Output of a DFT surrogate for real and hypothetical materials (not first-principles results)

Calculations on Ba₅SrO₆ (C2/m) with ML-r²SCAN with spin–orbit coupling yield a r2SCAN gap with the coupling of 2.5 eV.

Calculations on Cs₄Al₂S₅ (P1̄) with ML-r²SCAN with spin–orbit coupling yield a r2SCAN gap with the coupling of 3.6 eV.

With ML-r²SCAN with spin–orbit coupling, we obtain for Rb2SrPbCl6 (Fm-3m) a r2SCAN gap with the coupling of 3.9 eV.

With ML-r²SCAN with spin–orbit coupling, we obtain for Lu₂HfO₅ (Cmcm) a r2SCAN gap with the coupling of 4.7 eV.

Calculations on LiYHf₂N₄ (Cmcm) with ML-r²SCAN with spin–orbit coupling yield a r2SCAN gap with the coupling of 0.5 eV.

With ML-r²SCAN with spin–orbit coupling, we obtain for C₁₆H₁₄CaBr₂O₄ (C2/c) a r2SCAN gap with the coupling of 3.6 eV.

With ML-r²SCAN with spin–orbit coupling, we obtain for Sc3BiSe6 (Cmc21) a r2SCAN gap with the coupling of 1.0 eV.

With ML-r²SCAN with spin–orbit coupling, we obtain for Sr₂AuP (I2₁2₁2₁) a r2SCAN gap with the coupling of 0.8 eV.

Calculations on CaY3Ag3Te7 (Pnma) with ML-r²SCAN with spin–orbit coupling yield a r2SCAN gap with the coupling of 1.0 eV.

Calculations on Cs₄Cu₂BiAs (Amm2) with ML-r²SCAN with spin–orbit coupling yield a r2SCAN gap with the coupling of 1.1 eV.

Calculations on ZrTl₂BiBr₆Cl₃ (R3̄) with ML-r²SCAN with spin–orbit coupling yield a r2SCAN gap with the coupling of 2.7 eV.

Calculations on C₈H₁₀Cl₃NO₈Pb (P1̄) with ML-r²SCAN with spin–orbit coupling yield a r2SCAN gap with the coupling of 3.0 eV.

With ML-r²SCAN with spin–orbit coupling, we obtain for MnNbPO₆ (P1̄) a r2SCAN gap with the coupling of 2.0 eV.

Calculations on CaRh₂P₂ (P3₂21) with ML-r²SCAN with spin–orbit coupling yield a r2SCAN gap with the coupling of 0.2 eV.

Calculations on SbP3Se9 (Cc) with ML-r²SCAN with spin–orbit coupling yield a r2SCAN gap with the coupling of 1.4 eV.

Calculations on Li2PbSeS (C2) with ML-r²SCAN with spin–orbit coupling yield a r2SCAN gap with the coupling of 1.5 eV.